Learned estimates of DFT results for real and hypothetical materials (not simulated directly)

ML-DFT-r2SCAN predicts that Cs2Au2Sn in Fdd2 has a hole mass of 1.1 m_e.